# A fitted model's guesses for possibly hypothetical materials

CuAl2Y5As2 [C2/m] was studied in ML-r²SCAN, where its shear modulus equals 40 GPa.
Within ML-r2SCAN, quasi-harmonic to first order, La3Au3As4 [I-43d] is found to have a r2SCAN-calculated average linear thermal expansivity at T = 300 K of 16 10⁻⁶/K.
Within ML-r²SCAN, W68Zr19Al9Co4 amorphous alloy (remark: a learned potential made the glass; the modulus is about 15% above a fully relaxed glass's) is found to have an E-modulus of 163 GPa.
Within ML-HSE, CdRe2O8 [P-3m1] is found to have a high-frequency dielectric constant of 2.8.
Within ML-r2SCAN with HSE06 band edges, the Sm/GaN(000-1) interface (remark: this method failed a lab check; 4f levels left out) is found to have an n-type Schottky barrier height of 0.5 eV.
Within ML-HSE, TiZrSe4(101) surface [P2/m] (from the bulk band edges) is found to have an ionization energy of 5.8 eV.
Al6NiTe2 [P-62m] was studied in ML-r²SCAN, where its orientation-averaged linear expansion coefficient α(300 K) equals 18 10⁻⁶/K.
tetragonal CuAl2(110)/fluorite CaF2(111) was studied in ML-r2SCAN+rVV10 with HSE06 band edges (remark: this method failed a lab check), where its n-type Schottky barrier height equals 2.6 eV.
Mo31PO48 [R3] (at 300 K) was studied in ML-r²SCAN, where its monoisotopic lattice thermal conductivity equals 13 W/mK.
GdB2C(10-14) surface [R-3m] was studied in ML-r²SCAN, where its r²SCAN adsorption energy of O equals -2.3 eV.
Within ML-r2SCAN with HSE06's shift, amorphous 47.7SrO-36BaO-16.3Nb2O5 (mol%) (remark: a learned potential made the glass; this method failed a lab check) is found to have a predicted Tauc bandgap E_g of 4.6 eV.
Within ML-r2SCAN+rVV10, the Nb_Ni + Ni_Nb antisite pair in NiNbSe5 [Cmcm] (charge: 0) is found to have a total energy change on exchanging the positions of two nearby atoms of 2.4 eV.
SrZr0.5Hf0.5O3/KTaO3 on KTa0.5Sb0.5O3(001) was studied in an ML model of a dielectric-dependent hybrid + SOC (remark: this method failed a lab check), where its band offset VBM(SrZr0.5Hf0.5O3) − VBM(KTaO3) equals -0.2 eV.
Within ML-GW (G₀W₀@r2SCAN), NbGaBa4O8 [P21/c] is found to have a predicted E_gap of 5.3 eV.
Within an ML model of the study of a defect (r2SCAN, against HSE06's band edges), the Cu interstitial in SnMg2As4 [Pnma] (remark: further charges may be stable) is found to have a defect formation energy (DFE) with E_F at the center of the band gap, under defect-favoring growth conditions of 0.9 eV.
The (210) surface of La2Zn2Sn [P4/mbm] was studied in ML-GGA-PBEsol, where its surface energy equals 1.0 J/m².